Estimates, from a fitted model

Each compound, then its ML-estimated band gap [electron-volts]
InAgGeS4 = 2.58
FeCrSnSe4 = 0.69
SrBaSO = 3.67
SmFO = 6.10
Sn0.79Ge0.21Te = 0.32
Ir0.29Co0.71O2 = 0.37
AlHo3S6 = 2.99
Te4Br8O9 = 2.23
Nd2Se0.02Te2.98 = 1.03
Pr0.81Sr0.19CoO3 = 0.86
CsTe2Br5 (I4/mcm) = 2.14
Rb2SnBr4.57Cl1.43 = 3.08
SmZnP0.1As0.9O = 1.89
H2Ge6O13 (No. 12) = 4.98
W0.95S0.05Cr2O6 (No. 162) = 2.06
Te3B2O12 = 3.28
NaBr0.9Cl0.1 = 6.87
MoBaI2O8 = 3.17
Dy2OSe2 = 2.18
AgPrBaS3 = 2.45
CdNa6S4 = 2.90
Al0.8Ga0.2N (No. 186) = 5.34
Si0.059Ge0.926Sn0.0135In0.0015 = 0.70
Zn0.95Mn0.05Be3Te4 (P-43m) = 2.53